Ag3Zn2Ga (space group P-3m1) was studied in ML-r²SCAN, where its interband part of Im ε(ω) at a photon energy of 1.5 eV equals 15.2. Within ML-r²SCAN, Ca5Nb2Zn12SnRh10 (space group P4/mmm) is found to have an interband part of Im ε(ω) at a photon energy of 1.5 eV of 27.1.